Estimates from a network trained on simulations for possibly hypothetical materials (not calculations).

When a Zn-site vacancy (V<sub>Zn</sub>) in ZnSi<sub>2</sub>O<sub>2</sub>N<sub>2</sub> [Pbcn] is calculated with ML-DD-RSH-CAM (remark: further charges may be stable), the E(−/0) - E<sub>VBM</sub> is 2.22 eV. We ran ML-HSE06 hybrid DFT on N on Se's site in Ag2Ga2TeSe3 [C2] (remark: further charges may be stable) and found that its E(−/0) - E<sub>VBM</sub> is 0.04 eV. We ran ML-DD-RSH-CAM on Li on Zn's site in CuZn2AlS4 [I-42m] (remark: further charges may be stable) and found that its E(−/0) - E<sub>VBM</sub> is 1.14 eV. When Te vacancy in TlInTe2 [I-42d] is calculated with ML-DD-RSH-CAM (remark: further charges may be stable), the E(−/0) - E<sub>VBM</sub> is 1.10 eV. We ran ML-r2SCAN+rVV10 with HSE06 band edges on a Ba-site vacancy (V<sub>Ba</sub>) in BaLaNbO<sub>5</sub> [P2<sub>1</sub>/c] (remark: further charges may be stable) and found that its E(−/0) - E<sub>VBM</sub> is 1.10 eV. When a C-for-Si substitution (C<sub>Si</sub>) in Ga<sub>4</sub>Si<sub>7</sub>P<sub>6</sub>Pb [P1] is calculated with ML-HSE06 hybrid DFT (remark: further charges may be stable), the E(−/0) - E<sub>VBM</sub> is 0.83 eV. We ran ML-r2SCAN with HSE06 band edges on an Al-for-Si substitution (Al<sub>Si</sub>) in Mg<sub>2</sub>SnSiAs<sub>4</sub> [I-4] (remark: further charges may be stable) and found that its E(−/0) - E<sub>VBM</sub> is 0.07 eV. When a Sb-for-Ge substitution (Sb<sub>Ge</sub>) in Ge<sub>3</sub>SiO<sub>8</sub> [P3<sub>2</sub>21] is calculated with ML-r2SCAN with HSE06 band edges (remark: further charges may be stable), the E(−/0) - E<sub>VBM</sub> is 3.95 eV.